# Properties predicted by machine learning for real and hypothetical materials (not calculations)

We ran ML-r2SCAN on rhombohedral PtPd₆Ge₂ [R-3m, No. 166] and found that its formation energy per atom is -0.37 eV/atom.
When the (112) surface of CeRuRh [Imma] is calculated with ML-r2SCAN, the work function is 3.31 eV.
When monoclinic Sn₅Ba₄Ge₂ [P2/m, No. 10] is calculated with ML-r2SCAN, the G is 20.8 GPa.
When Sc₂Pt/Cd₂SeTe(001) is calculated with ML-r2SCAN, the interfacial energy γ is -0.74 J/m2.
We ran ML-r2SCAN on amorphous Sb80Al14La6 oxide (remark: a learned potential made the glass) and found that its formation energy is -2.04 eV/atom.
When the (100) facet of orthorhombic RhB₄ [Pnnm, No. 58] is calculated with ML-r2SCAN, the surface formation energy is 1.96 J/m2.
When R-3m RbDyS2(10-11) on Fm-3m Ba2MgWO6(110) is calculated with ML-r2SCAN+rVV10 (remark: this method failed a lab check), the work of interfacial separation is 0.72 J/m2.
We ran ML-r2SCAN on glassy scandium hafnium calcium oxide (Hf/(Sc+Hf+Ca) = 0.36, Ca/(Sc+Hf+Ca) = 0.06) (remark: a learned potential made the glass) and found that its total dielectric constant (electronic + ionic) is 19.6.
We ran ML-r2SCAN on amorphous Ta67Zr27Li6 oxide (remark: a learned potential made the glass) and found that its total dielectric constant (electronic + ionic) is 19.8.
When monoclinic PaGdO₄ [P2₁/c, No. 14] (temperature: 300 K) is calculated with ML-r2SCAN, the kL (no isotope scattering) is 4.9 W/(m·K).
We ran ML-r2SCAN on orthorhombic PdAgK₂O₄ [P2₁2₁2₁, No. 19] and found that its mh is 6.9 mₑ.
When glassy boron aluminum oxide (B₀.₆₆Al₀.₃₄O₁.₅) is calculated with ML-r2SCAN+rVV10 (remark: a learned potential made the glass), the formation energy is -2.73 eV/atom.
When the (120) facet of monoclinic Ru₃Pd₄Zr₄Hf₄N [Pm, No. 6] is calculated with ML-r2SCAN, the ΔE_H* (r2SCAN) is -1.09 eV.
We ran ML-r2SCAN on HfZrAuGa [P-3] and found that its formation energy per atom is -0.55 eV/atom.
When Ca8CrFe6MoO20 [C2] is calculated with ML-r2SCAN+U, the G is 69 GPa.
We ran ML-r2SCAN+rVV10 on the rock salt-structured NbN(110)–Au(111) interface (remark: this method failed a lab check) and found that its work of separation (WoS) is 2.49 J/m2.
We ran ML-r2SCAN on the (210) facet of orthorhombic Al₃Ba₄Ge [Pmm2, No. 25] and found that its ΔE_H* (r2SCAN) is -0.68 eV.
When amorphous Hf59Al24La17 oxide is calculated with ML-r2SCAN+rVV10 (remark: a learned potential made the glass), the Young's modulus (Y) is 131 GPa.
When rhombohedral Cr₂Ag₂SrO₈ [R-3, No. 148] is calculated with ML-r2SCAN, the electron effective mass is 4.6 mₑ.
When Cu on Y's site in Y3CuSiSe7 [P63] (in the growth that favours it most) is calculated with ML-r2SCAN with HSE06 band edges (remark: further charges may be stable), the formation energy ΔEf with the Fermi level at the center of the bandgap is 0.92 eV.
We ran ML-r2SCAN+rVV10 on Pt(001) on V-ended VB2(0001) (aluminium diboride structure) (remark: this method failed a lab check) and found that its work of separation (WoS) is 6.11 J/m2.
When amorphous Zr65Si35 oxide is calculated with ML-r2SCAN+rVV10 (remark: a learned potential made the glass), the Young's modulus (Y) is 107 GPa.
We ran ML-r2SCAN on the (0001) facet of rhombohedral BiBa₂I [R-3m, No. 166] and found that its E_vac − E_VBM is 4.07 eV.
We ran ML-r2SCAN on hexagonal Y₅AgS₈ [P6₃/mmc, No. 194] and found that its εs is 13.9.